Estimated by a model fitted to DFT

ML-predicted HSE06 gives Ru in interstitial configuration, q = +1 in ZnO (wurtzite) a migration barrier of 0.99 eV.